Machine-learning estimates for materials that may not exist:

ML-r2SCAN+rVV10 with HSE06 band edges gives Cmc21 SrBi2Ta2O9(100) with a Pm-3m NdCd(100) overlayer (remark: this method failed a lab check; 4f levels left out) an electron barrier height of 0.61 eV.
ML-r2SCAN with HSE06 band edges gives a Ho substitutional on Zn (Ho_Zn) in F2Zn (space group Fm-3m, no. 225) (under the most favorable growth conditions for the defect) (remark: further charges may be stable) a formation energy ΔEf with the Fermi level at the center of the bandgap of -0.94 eV.
ML-HSE06 gives the (100) surface plane of CdN2 (space group P21/c, no. 14) (from the bulk band edges) an E_vac − E_VBM of 4.91 eV.
ML-r2SCAN+rVV10 gives Bi5Cs2Li3O20Ru5 (space group P1, no. 1) a formation energy from the elements of -1.43 eV atom⁻¹.
ML-r2SCAN+U+rVV10, with HSE06's ε∞ predicts that C-type FeO9P3 has a static dielectric constant ε0 of 6.9.
ML-r²SCAN predicts that a neutral Ta-site vacancy (V_Ta) in N19Sc3TaU9 (space group P-3m1, no. 164) (tantalum-rich environment) has a formation energy of 5.29 eV.
ML-r2SCAN+rVV10 gives non-crystalline Si0.66Y0.34O1.83 (remark: a learned potential made the glass) an energy of formation of -3.28 eV atom⁻¹.
ML-r2SCAN+U+rVV10 and HSE06 gives F4P2Pb (space group I-4c2, no. 120) an optical permittivity ε_opt of 3.37.
ML-r²SCAN gives Na2O4PRb (space group Pna21, no. 33) (at T = 300 K) an isotopically pure lattice thermal conductivity of 0.93 W m⁻¹ K⁻¹.
ML-r2SCAN+rVV10 gives Fd-3m Pd13Te3(100) deposited on P63/mmc Ta2AlC(0001) (remark: this method failed a lab check) a W_sep of 4.69 J m⁻².
an ML model of the study of adsorption in HSE06 (starting from r2SCAN's structures) gives the (170) surface plane of CaFeN4Zr2 (space group Cmcm, no. 63) a ΔE_H* (HSE06) of -0.76 eV.
an ML model of a dielectric-dependent hybrid + SOC predicts that PbSnO3/KTaO3, pseudomorphic on Ba0.5Ca0.5TiO3(001) (remark: this method failed a lab check) has a VBO (PbSnO3 − KTaO3) of 0.71 eV.
ML-r²SCAN gives an isolated Sr solute atom in Pt an enthalpy of dissolution of the solute from its elemental form of -0.43 eV.
ML-r2SCAN+rVV10 with HSE06 band edges predicts that P42/mnm SnO2(100) on top of P63/mmc MnTe(11-20) has a VBO (SnO2 − MnTe) of -3.28 eV.
ML-r²SCAN gives Rh3Ir deposited on amorphous ZrO2, interfacial oxygen 4.5 nm⁻² (remark: a learned potential made the glass; this method failed a lab check) an effective metal work function of 5.37 eV.
ML-r2SCAN+rVV10 with HSE06 band edges predicts that P63mc InN(0001)B on top of R3m Sb2TeSe2(0001), lattice match 2 has a VBO (InN − Sb2TeSe2) of -0.69 eV.
ML-HSE06 + SOC predicts that GeSn (3.125% Sn)/In0.3125Al0.625Ga0.0625P, pseudomorphic on InP(001) (remark: this method failed a lab check) has a VBO (Ge0.96875Sn0.03125 − In0.3125Al0.625Ga0.0625P) of 1.19 eV.
ML-r2SCAN+rVV10 predicts that B11H16Cl2MnN4 (space group P-1) has a shear modulus G of 6.4 GPa.
ML-r2SCAN+rVV10 predicts that Mo2O24Te3W3 (space group Cm, no. 8) has a shear modulus G of 67 GPa.
ML-r²SCAN predicts that CoPdPt2 (space group P4/mmm, no. 123) has a plasma frequency of 6.70 eV.
ML-r²SCAN gives the (111) surface plane of CuGeTa (space group P4/nmm, no. 129) a WF of 4.68 eV.
ML-r²SCAN predicts that CrIn2O8Te (space group Cmmm, no. 65) (remark: without LO-TO splitting) has a highest optical phonon frequency at Γ of 774 cm-1.
an ML model of a learned potential predicts that non-crystalline Sc0.14S0.86 has a mass density of 2.25 g/cm3.
ML-HSE06 predicts that a Li substitutional on Zn (Li_Zn) in BeGe2N4Zn (space group I-4, no. 82) (remark: further charges may be stable) has a (-/0) charge transition level above the VBM of 0.46 eV.
ML-r2SCAN+rVV10 predicts that Br2Mg2MoO5 (space group P2/c, no. 13) has a shear modulus G of 19.9 GPa.
ML-r2SCAN+rVV10 predicts that Cmc21 Bi2SiO5(100) deposited on Pnma NiGe(101) (remark: this method failed a lab check) has a W_sep of 1.60 J m⁻².
ML-r2SCAN+rVV10 with HSE06 band edges gives Pnma Ca3AsN(110) on top of P63/mmc MoS2(0001) a VBO (Ca3AsN − MoS2) of 1.01 eV.
ML-r2SCAN+rVV10 gives the (110) surface plane of Cs2PaS2Se (space group Cmcm, no. 63) (from the bulk band edges) an E_vac − E_VBM of 2.20 eV.
ML-r2SCAN with hybrid band edges gives amorphous TbTaO4/4H-SiC (remark: a learned potential made the glass; this method failed a lab check; 4f levels left out) a conduction band discontinuity (TbTaO4 relative to 4H-SiC) of 0.29 eV.
ML-r2SCAN+D3 predicts that non-crystalline Si0.14Sb0.05Te0.12Se0.69 (remark: a learned potential made the glass) has a ΔEf of -0.14 eV atom⁻¹.
ML-r2SCAN+rVV10 gives Sb2SeS2 (2L) (remark: this method failed a lab check) a work of separation W_sep of 0.287 J m⁻².
ML-r²SCAN predicts that Hf5Hg3 (space group P4/mmm) (remark: without LO-TO splitting) has a highest optical phonon frequency at Γ of 171 cm-1.